# Values estimated by a neural network for possibly hypothetical materials

compound & symmetry & system & theory & remark & result \\
\hline
a-SiO$_{2}$/BePt interface & - & - & ML-DFT-r2SCAN & a learned potential made the glass & work of adhesion W$_{ad}$ for rigid separation 1.20 J/m² \\
ZnTe & F-43m & Li on Zn's site & ML-DD-RSH-CAM & further charges may be stable & (0/-1) level relative to the valence band maximum 0.05 eV \\
majindeite (Mg$_{2}$Mo$_{3}$O$_{8}$) & - & - & ML-r2SCAN+U & - & electronic dielectric constant 5.55 \\
stack of two TcCl$_{3}$ monolayers & - & - & ML-r2SCAN+rVV10 & this method failed a lab check & ideal work of separation 0.226 J/m² \\
CdSb$_{2}$O$_{6}$ & P4$_{2}$/mnm, No. 136 & Sb vacancy defect, in the growth limit that most favours this defect & ML-r2SCAN with HSE06 band edges & further charges may be stable & formation energy ΔE$_{f}$ with the Fermi level at the center of the bandgap 8.34 eV \\
Cs$_{3}$SiGeTeAu$_{3}$ & P$\bar{1}$, No. 2 & - & ML-DFT-HSE06 & - & predicted energy band gap 1.62 eV \\
VSn2 on GaN(0001) & - & - & ML-DFT-r2SCAN & - & interface energy E$_{int}$ 1.28 J/m² \\
SrHfO$_{3}$/YSc$_{0.5}$In$_{0.5}$O$_{3}$ heterojunction on BaTiO$_{3}$(001) & - & - & an ML model of a dielectric-dependent hybrid with spin–orbit coupling & this method failed a lab check & VBO (SrHfO$_{3}$ relative to YSc$_{0.5}$In$_{0.5}$O$_{3}$) -0.48 eV \\
Os(0001) contact to monolayer PdSe$_{2}$ & - & - & ML-r2SCAN+rVV10 & - & work of adhesion W$_{adh}$ for rigid separation 3.63 J/m² \\
SrSc$_{4}$Si$_{3}$O$_{13}$ & P6$_{3}$, No. 173 & - & ML-DFT-r2SCAN & - & κ$_{L}$ (avg., isotopically pure, 300 K, r2SCAN-BTE) 2.93 W m⁻¹ K⁻¹ \\
Yb3Fe7NiPt & Fd-3m & Fe and Yb on each other's sites, charge: 0 & ML-DFT-r2SCAN & - & formation energy of a close antisite pair 2.10 eV \\
Ag$_{2}$MnGaSe$_{4}$ & I$\bar{4}$, No. 82 & - & ML-r2SCAN, quasi-harmonic to first order & - & mean linear thermal expansion coefficient at 300 K from r2SCAN 6.2 10⁻⁶/K \\
Pd in an hcp Co matrix (T = 750 K) & - & - & ML-DFT-r2SCAN & - & ΔG$_{seg}$ at grain boundaries -0.26 eV \\
WSi35C36 & P3m1 & at 300 K & ML-DFT-r2SCAN & - & lattice thermal conductivity without isotope scattering 222 W m⁻¹ K⁻¹ \\
Ca$_{5}$Rh$_{4}$In & P4/mmm, No. 123 & - & ML-DFT-r2SCAN & - & predicted energy band gap 0.00 eV \\
(10$\bar{1}$0)-oriented Co$_{8}$Ga surface & R$\bar{3}$, No. 148 & - & ML-DFT-r2SCAN & - & work function Φ 4.60 eV \\
monolayer GaSe on Mo(110) & - & - & ML-r2SCAN+rVV10 with HSE06 band edges & this method failed a lab check & electron Schottky barrier 0.95 eV \\
(101)-oriented MnNi$_{14}$As surface & P4/mmm, No. 123 & - & ML-r2SCAN+rVV10 & - & E$_{surf}$ 2.34 J/m² \\
Ba2MgSi3Ge6Ir3 & I4mm & - & ML-DFT-r2SCAN & - & intrinsic resistivity at 300 K 47 μΩ·cm \\
Ca6PdBi2 & P-62m & - & ML-r2SCAN+rVV10, quasi-harmonic to first order & - & mean linear thermal expansion coefficient at 300 K from r2SCAN 17.2 10⁻⁶/K \\
Fd-3m LaRu2(110) on R-3c Cr2O3(0001) & - & - & ML-r2SCAN+rVV10 with HSE06 band edges & this method failed a lab check & electron Schottky barrier 1.46 eV \\
Zr$_{2}$Ga$_{2}$Ni$_{2}$PdPt & P$\bar{3}$m1, No. 164 & - & ML-DFT-r2SCAN & - & ħω_p 3.75 eV \\
(10$\bar{1}$2)-oriented ordered Ti$_{2}$Ga$_{0.5}$Al$_{0.5}$O surface & P$\bar{6}$m2, No. 187 & - & ML-DFT-r2SCAN & - & work function Φ 3.54 eV \\
double perovskite La$_{2}$MgPtO$_{6}$ & - & - & ML-DFT-r2SCAN & - & bulk modulus B$_{0}$ 161 GPa \\